# ML estimates for materials that may not exist

AlTe5(221) in No. 65 was studied in an ML model of the study of adsorption in HSE06+D4 (starting from r2SCAN's structures), where its HSE06-D4 adsorption energy of CO equals -0.35 eV. Within ML-DFT (r2SCAN), TbNi4Ga(20-21) in No. 187 is found to have an energy of nitrogen adsorption with the regularized-restored SCAN (r²SCAN) functional of -1.01 eV. Within ML-DFT (r2SCAN), GaV3O9(100) in No. 15 is found to have an energy of hydrogen adsorption with the regularized-restored SCAN (r²SCAN) functional of -1.01 eV. rutile OsO2(110) was studied in ML-DFT (r2SCAN), where its OH adsorption energy using the regularized-restored SCAN (r²SCAN) functional equals -0.16 eV. Within ML-DFT (r2SCAN), CoSi(11-21) in No. 187 is found to have a H2O adsorption energy using the regularized-restored SCAN (r²SCAN) functional of -0.69 eV. Na2CoSn5(021) in No. 5 was studied in ML-DFT (r2SCAN), where its energy of hydrogen adsorption with the regularized-restored SCAN (r²SCAN) functional equals -0.26 eV. Li2MgAl4Te8(110) in No. 81 was studied in an ML model of the study of adsorption in HSE06 (starting from r2SCAN's structures), where its energy of carbon adsorption with the Heyd–Scuseria–Ernzerhof (HSE06) functional equals 4.43 eV. HfZr2B6(10-14) in No. 166 was studied in ML-RPBE, where its energy of carbon adsorption with the revised Perdew–Burke–Ernzerhof (RPBE) functional equals 1.69 eV. Within ML-RPBE, BaTiO3(100) in No. 221 is found to have an energy of hydrogen adsorption with the revised Perdew–Burke–Ernzerhof (RPBE) functional of 0.19 eV. Sr2InLaO5(210) in No. 2 was studied in ML-DFT (r2SCAN), where its energy of fluorine adsorption with the regularized-restored SCAN (r²SCAN) functional equals -0.29 eV. BaRh2IrGa4(10-11) in No. 166 was studied in ML-RPBE, where its RPBE adsorption energy of OH equals -0.62 eV. Within ML-RPBE, Mn2Au3(105) in No. 139 is found to have a RPBE adsorption energy of CO of -0.43 eV. Within ML-DFT (r2SCAN), NaInMo2O7(111) in No. 227 is found to have a NH3 adsorption energy using the regularized-restored SCAN (r²SCAN) functional of -1.10 eV. Within an ML model of the study of adsorption in HSE06+D4 (starting from r2SCAN+rVV10's structures), LiSc3NbO6(11-20) in No. 167 is found to have a C adsorption energy (HSE06+D4) of 3.02 eV. Ba17In2Cu6Pd(110) in No. 89 was studied in ML-RPBE, where its RPBE adsorption energy of CH3 equals 0.47 eV. Within ML-DFT (r2SCAN), BiInTe3(11-20) in No. 160 is found to have a H2O adsorption energy using the regularized-restored SCAN (r²SCAN) functional of -0.61 eV. VSi2(021) in No. 63 was studied in ML-RPBE, where its energy of oxygen adsorption with the revised Perdew–Burke–Ernzerhof (RPBE) functional equals -0.85 eV. Within ML-RPBE, ScVP(10-10) in No. 189 is found to have an energy of nitrogen adsorption with the revised Perdew–Burke–Ernzerhof (RPBE) functional of -2.36 eV. Within an ML model of the study of adsorption in HSE06 (starting from r2SCAN's structures), Ba2CrNbS6(100) in No. 12 is found to have an energy of hydrogen adsorption with the Heyd–Scuseria–Ernzerhof (HSE06) functional of -0.04 eV. Within ML-RPBE, Ti2Pd3Pt(041) in No. 65 is found to have a RPBE adsorption energy of OOH of 2.18 eV. Within ML-DFT (r2SCAN), Ta4Cu3(0001) in No. 191 is found to have an energy of oxygen adsorption with the regularized-restored SCAN (r²SCAN) functional of -2.60 eV. The (114) surface of ErPd5Au2 in I4/mmm was studied in ML-RPBE, where its energy of hydrogen adsorption with the revised Perdew–Burke–Ernzerhof (RPBE) functional equals -0.48 eV. Within ML-DFT (r2SCAN), V4MnCo3(211) in No. 229 is found to have an energy of hydrogen adsorption with the regularized-restored SCAN (r²SCAN) functional of -0.92 eV. The (10-10) surface of SmIn2Ga3O9 in P63cm was studied in an ML model of the study of adsorption in HSE06 (starting from r2SCAN's structures), where its ΔE_ads(NH3) at the HSE06 level equals -1.17 eV. The (0001) surface of SrPd3 in P63/mmc was studied in ML-BEEF-vdW, on RPBE's structures, where its ΔE_CO* (BEEF-vdW) equals -2.03 eV. monoclinic Ni4B3(11-1) was studied in an ML model of the study of adsorption in HSE06 (starting from r2SCAN's structures), where its ΔE_ads(CO) at the HSE06 level equals -1.54 eV. Within ML-RPBE, Mg6Pd2Cu(10-14) in No. 164 is found to have an energy of nitrogen adsorption with the revised Perdew–Burke–Ernzerhof (RPBE) functional of 0.03 eV. Ba7Mg8Zn14Ir3(001) in No. 12 was studied in ML-RPBE, where its energy of oxygen adsorption with the revised Perdew–Burke–Ernzerhof (RPBE) functional equals -1.51 eV. Fe3Ir7(001) in No. 12 was studied in ML-DFT (r2SCAN), where its energy of hydrogen adsorption with the regularized-restored SCAN (r²SCAN) functional equals -0.60 eV. Within ML-DFT (r2SCAN), the (112) surface of GdRu4Al4Sb2 in I-42m is found to have an energy of hydrogen adsorption with the regularized-restored SCAN (r²SCAN) functional of -1.01 eV. NiRhZn2(111) in No. 123 was studied in an ML model of the study of adsorption in HSE06+D4 (starting from r2SCAN's structures), where its H adsorption energy (HSE06+D4) equals -0.85 eV. Ta2AlN(0001) in No. 194 was studied in an ML model of the study of adsorption in HSE06 (starting from r2SCAN's structures), where its energy of hydrogen adsorption with the Heyd–Scuseria–Ernzerhof (HSE06) functional equals -1.25 eV.